Estimates, from a fitted model

For each compound: ML-estimated elastic constant C12 [GPa]; ML-estimated θ_D [K]
CaZn: 26.6 260
Ga₀.₆₈V₀.₃₂: 69 410
SiSe0.8O1.2: 9.0 280
HfMg₂: 31.5 280
VSn₃: 36.9 240
Al₀.₇₂As₀.₀₈Co₆.₃₂W₀.₈₈: 168 450
Ti₀.₅₅Ni₁.₄₅: 142 480
SbZn₂ [P6₃/mmc]: 42.6 190
V₂Cu₃Si: 118 430
CoB₂ [P6/mmm]: 192 790
CsSr₃I₆Cl: 10.0 130
Rb₀.₆Cs₀.₄F: 14.0 200
Ho₃Co₂₉Si₄B₁₀: 130 480
CuCdO₂ [R3̄m]: 94 330
Ta₀.₅Nb₀.₅Fe: 126 360
Mn₀.₉₅Mg₀.₀₅ [P6/mmm]: 61 440
ordered Zr₄As₁.₅Sb₁.₅: 82 290
K₂RbAlO₃: 25.2 310
NiRhCoSn: 161 310
Mg3Cu0.15Cr1.85Al18: 51 460
HfTeO: 48.0 220
Te0.05Bi0.95: 25.2 120
Nb0.2Mo0.8: 156 420
Si₀.₀₈Pb₀.₉₂: 34.4 99
Ta3C: 159 340
MgGa₁₀O₁₆: 147 560
Fe₀.₁₅As₀.₈₅: 32.4 380
Mn₂Al₆Se₃S₈: 27.9 310
Rh₀.₉Ru₀.₁C₀.₉₄: 185 470
Cd₅As₃O₁₂F: 69 330
B₂CCo₂Y: 144 530
Mn0.75Ni0.25: 77 430